Machine-learning estimates, not calculations

* sapphire (Al2O3), Li on Al's site next to Y on Al's site: ML-HSE06 binding energy of the pair in charge state -1 0.53 eV
* ferroelectric orthorhombic HfO2, Be_i interstitial beside a W atom occupying a Hf site: estimated HSE06 (remark: shallow levels aren't counted) location of ε(+2/0) above the valence band edge 4.22 eV
* 4H-SiC, Sc on Si's site next to interstitial Na: ML-estimated HSE06 (remark: shallow levels aren't counted) +1/0 charge-state transition energy above the VBM 0.13 eV
* monoclinic ZrO2, Fe_Zr-V_Zr pair: ML-estimated HSE06 (remark: shallow levels aren't counted) charge transition level (-2/-3) below the conduction band minimum 3 eV
* Hf0.5Zr0.5O2 in hafnia's polar orthorhombic form, with Hf and Zr in alternate (001) planes, Be-on-Hf substitution and the C-on-O substitution side by side: estimated HSE06 (remark: shallow levels aren't counted) ε(+4/+2) referenced to the valence band edge 2.75 eV